Machine-learning estimates, not calculations

1. MnPd(101) [P4/mmm] on a KYS2(0001) [R-3m] substrate: ML-estimated r²SCAN+rVV10 (remark: this method failed a lab check: work of separation) work of separation (WoS) 0.39 J/m2
2. Hf(10-10) [P6_3/mmc] on a NdS(100) [Fm-3m] substrate: ML-estimated r²SCAN+rVV10 work of separation (WoS) 1.82 J/m2